Values estimated by a neural network for materials that may not exist (not first-principles results)

We ran ML-r2SCAN+rVV10 with HSE06 band edges on Fdd2 Sr3As4(010) on C2/m Ga2O3(100) and found that its valence band offset (Sr3As4 relative to Ga2O3) is 3.65 eV.

We ran ML-r2SCAN+rVV10 with HSE06 band edges on Sr2Ta2O7(010) grown on ZrCoBi(110) and found that its valence band offset (Sr2Ta2O7 relative to ZrCoBi) is -3.84 eV.

When I-42d ZnSnSb2(110) on P63/mmc MoSe2(0001) is calculated with ML-r2SCAN+rVV10 with HSE06 band edges, the valence band offset (ZnSnSb2 relative to MoSe2) is 0.69 eV.

When WS2(0001) grown on MgO(100) is calculated with ML-r2SCAN+rVV10 with HSE06 band edges, the valence band offset (WS2 relative to MgO) is 1.04 eV.

When CsF(100) grown on WS2(0001) is calculated with ML-r2SCAN+rVV10 with HSE06 band edges, the valence band offset (CsF relative to WS2) is -1.63 eV.

When As2O5(100) grown on BaWO4(101) is calculated with ML-r2SCAN+rVV10 with HSE06 band edges, the valence band offset (As2O5 relative to BaWO4) is -1.21 eV.

We ran ML-r2SCAN+rVV10 with HSE06 band edges on ZnSiN2(010) grown on TaON(100) and found that its valence band offset (ZnSiN2 relative to TaON) is -0.26 eV.

We ran ML-r2SCAN+rVV10 with HSE06 band edges on Mg3P2(110) grown on SrZn2P2(0001) and found that its valence band offset (Mg3P2 relative to SrZn2P2) is -0.88 eV.

We ran ML-r2SCAN+rVV10 with HSE06 band edges on Cr2O3(0001) grown on hexagonal MoTe2(0001), coincidence cell 2 and found that its valence band offset (Cr2O3 relative to MoTe2) is -1.21 eV.

We ran ML-r2SCAN+rVV10 with HSE06 band edges on MgCl2(0001) grown on BaO(100), coincidence cell 2 and found that its valence band offset (MgCl2 relative to BaO) is -5.04 eV.

We ran ML-r2SCAN+rVV10 with HSE06 band edges on Ba2CaWO6(001) grown on AlSb(110) and found that its valence band offset (Ba2CaWO6 relative to AlSb) is -3.14 eV.

We ran ML-r2SCAN+rVV10 with HSE06 band edges on Pnma CaSnO3(001) on P-31m CaSb2O6(10-12) and found that its valence band offset (CaSnO3 relative to CaSb2O6) is 0.51 eV.